| Formula | Space group | System | Theory | Result |
|---|---|---|---|---|
| ScP(AsO3)2 | P21/c | - | ML-r2SCAN+U | estimated band gap 3.86 eV |
| LiFeAs2O7 | P21 | at 300 K | ML-r2SCAN+U | isotopically pure lattice thermal conductivity 3.5 W/(m·K) |